Approximate values: calculated results with some random noise added.

The approximate HSE06+SOC result for the segregation energy relative to the bulk of B for Si in plane 3 (site 5, with 4 Si as neighbours) at a contact of amorphous Ti0.50Si0.50 on Si, wide sample 6 is -0.6 eV.
[approximate r2SCAN (VASP, relaxed, force limit: 0.01, spin orbit: False)] The segregation energy relative to the bulk for silicon contacted by amorphous Mo$_{0.33}$Si$_{0.67}$ (sample 3) with Sn in place of Si at site 1 of plane 3 (4 neighboring Si atoms) is 0.1 eV.
The segregation energy relative to the bulk obtained with approximate r2SCAN (VASP, relaxed) for Al_Si in the film at the a-Ti$_{0.62}$(Si,Ge)0.38/Si$_{0.5}$Ge$_{0.5}$ interface (sample 4, site 4, neighbors: 6 Ti, 2 Ge, 2 Si) is about -0.11 eV.
[approximate r2SCAN (VASP, relaxed, k points: 6)] The segregation energy relative to the bulk for silicon contacted by amorphous Ti$_{0.50}$Si$_{0.50}$ (sample 21) with B in place of Si at site 1 of plane 3 (4 neighboring Si atoms) is -0.21 eV.
For reference, the approximate r2SCAN (VASP, relaxed, spin orbit: False) segregation energy relative to the bulk for In for Si in plane 2 (site 3, with 1 Hf and 4 Si as neighbours) at a contact of amorphous Hf0.50Si0.50 on Si, sample 4 is about -0.85 eV.
The segregation energy relative to the bulk that approximate r2SCAN (Ansatz, on VASP's structure, k points: 4, spin orbit: False) assigns to silicon contacted by amorphous Ti$_{0.33}$Si$_{0.67}$ (sample 4) with In in place of Si at site 2 of plane 2 (4 neighboring Si atoms) is about -0.86 eV.
The value we adopt for the approximate r2SCAN (VASP, relaxed, force limit: 0.01) segregation energy relative to the bulk of silicon contacted by amorphous Ti$_{0.33}$Si$_{0.67}$ (sample 1) with As in place of Si at site 1 of plane 3 (4 neighboring Si atoms) is -0.28 eV.
The segregation energy relative to the bulk obtained with approximate r2SCAN (VASP, relaxed) for the P_Ge substitutional defect with 7 Ti, 1 Ge and 1 Si neighbours in the a-Ti$_{0.50}$(Si,Ge)0.50 contact layer on Si$_{0.5}$Ge$_{0.5}$ (site 6 of sample 4) is about -1.1 eV.
For silicon contacted by amorphous Ti$_{0.50}$Si$_{0.50}$ (sample 26) with C in place of Si at site 2 of plane 3 (4 neighboring Si atoms), approximate HSE06+SOC gives the segregation energy relative to the bulk as -0.43 eV.
The approximate HSE06 (VASP, unrelaxed, k points: 2, spin orbit: False) prediction for the segregation energy relative to the bulk of Sn for Si in plane 3 (site 1, with 1 Ge and 3 Si as neighbours) at a contact of amorphous Ti0.50(Si,Ge)0.50 on Si0.5Ge0.5, sample 13 is -0.02 eV.
In this work, the segregation energy relative to the bulk for the Ga-for-Ge substitution at plane 3, site 3 (2 Ge + 2 Si coordination) in a-Ti$_{0.50}$(Si,Ge)0.50-on-Si$_{0.5}$Ge$_{0.5}$ contact sample 10 at the approximate r2SCAN (VASP, relaxed) level is about -0.35 eV.
Going by approximate HSE06+SOC, the segregation energy relative to the bulk for the B-for-Ge substitution at plane 2, site 3 (1 Ge + 3 Si coordination) in a-Ti$_{0.33}$(Si,Ge)0.67-on-Si$_{0.5}$Ge$_{0.5}$ contact sample 1 should be about -0.18 eV.
The approximate r2SCAN (VASP, relaxed) prediction for the segregation energy relative to the bulk of silicon contacted by amorphous Ni$_{0.50}$Si$_{0.50}$ (sample 4) with B in place of Si at site 2 of plane 2 (4 neighboring Si atoms) is about -0.02 eV.
